Surrogate-model predictions

estimated r2SCAN+rVV10 run on Fm-3m Au(110)/P4/nmm InBi(001) interface finished: work of separation = 1.25 J/m²